ML-r2SCAN+rVV10 with HSE06 band edges predicts that a film of Zr$_3$O(11$\bar{2}$3) on strontium pyrotantalate (010), coincidence cell 2 (remark: this method failed a lab check) has a Schottky barrier Φ$_n$ of -0.07 eV. ML-r2SCAN+rVV10 with HSE06 band edges gives a film of hexagonal lanthanum(0001) on disilicon dinitride oxide (110) (remark: this method failed a lab check) a Schottky barrier Φ$_n$ of 3.08 eV. ML-r2SCAN+rVV10 with HSE06 band edges gives Pm-3m LaMg(100) on P-4m2 HgCdTe2(100) [zincblende (110)] (remark: this method failed a lab check) a Schottky barrier Φ$_n$ of -0.38 eV. ML-r2SCAN+rVV10 with HSE06 band edges predicts that a film of cobalt disilicide (111) on zinc rhodium oxide (110) (remark: this method failed a lab check) has a Schottky barrier Φ$_n$ of 1.36 eV. ML-r2SCAN+rVV10 with HSE06 band edges predicts that a film of HoHg(110) on magnesium aluminate (110) (remark: this method failed a lab check; 4f levels left out) has a Schottky barrier Φ$_n$ of 2.56 eV. ML-r2SCAN+rVV10 with HSE06 band edges predicts that I41md TaAs(001) on I-42d ZnGeP2(110) (remark: this method failed a lab check) has a Schottky barrier Φ$_n$ of 1.19 eV. ML-r2SCAN+rVV10 with HSE06 band edges gives a film of tantalum(110) on silver gallium selenide (101) (remark: this method failed a lab check) a Schottky barrier Φ$_n$ of 0.26 eV. ML-r2SCAN+rVV10 with HSE06 band edges predicts that a film of cobalt monoboride (210) on gallium fluoride (0001) (remark: this method failed a lab check) has a Schottky barrier Φ$_n$ of 2.30 eV. ML-r2SCAN+rVV10 with HSE06 band edges predicts that a film of sodium(110) on magnesium sulfide (100) (remark: this method failed a lab check) has a Schottky barrier Φ$_n$ of 0.60 eV. ML-r2SCAN+rVV10 with HSE06 band edges predicts that a film of zirconium nitride (100) on titanium cobalt antimonide (110) (remark: this method failed a lab check) has a Schottky barrier Φ$_n$ of 0.76 eV. ML-r2SCAN+rVV10 with HSE06 band edges gives a film of Fe$_3$Al$_2$Si$_4$(001) on silver thiophosphate (010) (remark: this method failed a lab check) a Schottky barrier Φ$_n$ of 1.33 eV. ML-r2SCAN+rVV10 with HSE06 band edges predicts that a film of aluminum(100) on CaMg$_2$Bi$_2$(0001) (remark: this method failed a lab check) has a Schottky barrier Φ$_n$ of 0.80 eV.